| Crystal | Space group | Functional | Direct absorption onset at α = 10 μm⁻¹ [eV] |
|---|---|---|---|
| Cs2 F20 Ga4 Na5 Tl1 | P21/c | ML-r²SCAN shifted to the HSE06 gap | 7.08 |
| Hg1 K2 S1 | Fm-3m | ML-r²SCAN shifted to the HSE06 gap + spin-orbit coupling | 2.47 |
| Cs2 F6 Mo1 Na1 | Fm-3m | ML-r²SCAN+U shifted to the HSE06 gap | 8.24 |
| Ag1 K1 Mo3 O10 | Pnma | ML-r²SCAN+U shifted to the HSE06 gap | 3.82 |
| Cl1 F2 Rb1 Tl2 | P21/m | ML-r²SCAN+rVV10 shifted to the HSE06 gap | 4.41 |
| Cd5 Fe6 O14 | Cmc21 | ML-r²SCAN shifted to the HSE06 gap | 3.93 |
| Al1 Mg2 O4 | C2/c | ML-r²SCAN+U shifted to the HSE06 gap | 5.24 |
| Ag1 Gd1 Ra1 S3 | C2/m | ML-r²SCAN+rVV10 shifted to the HSE06 gap | 3.46 |
| Cr1 O6 Pb1 Sr2 | I4/mmm | ML-r²SCAN+U shifted to the HSE06 gap | 2.82 |
| C4H6CuN8 | P21/c | ML-r²SCAN+rVV10 shifted to the HSE06 gap | 4.55 |
| Ca1 O12 Sr2 Tl3 V3 | Pnma | ML-r²SCAN shifted to the HSE06 gap | 4.44 |
| La3Al5O12 garnet | - | ML-r²SCAN shifted to the HSE06 gap | 6.66 |
| H22 N30 | P-1 | ML-r²SCAN+rVV10 shifted to the HSE06 gap | 6.63 |
| SrSi7P10 | P1 | ML-r²SCAN shifted to the HSE06 gap | 2.42 |
| Br8 H2 K1 Np1 | P-1 | ML-r²SCAN+rVV10 shifted to the HSE06 gap | 2.74 |
| Ba2 Ca2 P2 S1 | I4/mmm | ML-r²SCAN+rVV10 shifted to the HSE06 gap | 2.25 |
| Cs2 Ge1 I6 Sr1 | Fm-3m | ML-r²SCAN+rVV10 shifted to the HSE06 gap | 3.65 |
| Fe1 H16 Sn19 Te1 V1 | P1 | ML-r²SCAN+rVV10 shifted to the HSE06 gap | 1.72 |
| C16H24Cl2NiO14S2 | P-1 | ML-r²SCAN+rVV10 shifted to the HSE06 gap | 4.61 |
| TlSe2O5F | C2221 | ML-r²SCAN shifted to the HSE06 gap | 4.32 |
| Cd3 Cl8 Sr1 | Pm-3m | ML-r²SCAN shifted to the HSE06 gap | 5.86 |
| Ce1 P2 Rb3 Se8 | Imm2 | ML-r²SCAN+rVV10 shifted to the HSE06 gap | 4.27 |
| O6 Pu1 Sr1 Y1 | P-31c | ML-r²SCAN+U shifted to the HSE06 gap | 3.75 |
| F32 Hg8 O1 Sc6 | R-3 | ML-r²SCAN shifted to the HSE06 gap | 5.49 |